Estimates, from a fitted model

For each compound: ML-estimated band gap energy [electron volts]; ML-estimated static dielectric constant
Co2Mn2O7 (cobalt manganese oxide) = 1.0 15.0
Ge0.28Pb0.72S = 1.4 54
Sb2Se2.59S0.41 = 1.2 91
Fe0.98Bi0.02Br3 (iron bismuth bromide) = 1.7 7.8
Ta2Tl3NaSe12 (tantalum thallium sodium selenide) = 1.3 17.6
MnC2S1.96O0.04N2 = 4.2 6.4
K4SnCl6 (potassium tin chloride) = 4.2 8.0
Ag1.79Cu1.21PS4 = 2.4 9.1